| Formula | Symmetry | Case | Theory | Remark | Result |
|---|---|---|---|---|---|
| P1̄ Bi₄O₇(010)/F4̄3m ZnS(111)A junction | - | - | ML-r2SCAN+rVV10 with HSE06 band edges | - | valence offset (film less substrate) -0.46 eV |
| AgPt₁₂Fe₃ | P4/mmm | - | ML-r2SCAN | - | estimated band gap 0.00 eV |
| a-HfO₂/crystalline Pt₃Nb interface, interfacial oxygen 2 nm⁻² | - | - | ML-r2SCAN | a learned potential made the glass | unrelaxed work of separation 3.38 J/m² |
| Cu₂La(130) | Cmcm | - | ML-r2SCAN+rVV10 | - | surface energy 1.16 J/m2 |
| ZnPt(101) | P4/mmm | - | ML-RPBE | - | adsorption energy of S by RPBE -0.74 eV |
| amorphous Ta73Hf17Ga10 oxide | - | - | ML-r2SCAN | a learned potential made the glass | static dielectric constant 17.2 |
| Fe₁₇Y₂(213̄4) | R3̄m | - | ML-r2SCAN | - | surface energy 2.12 J/m2 |
| AuGaS2 | Cc | Mg on Ga's site, in the growth that favours it most | ML-r2SCAN with HSE06 band edges | further charges may be stable | formation energy with Fermi level in mid gap 0.06 eV |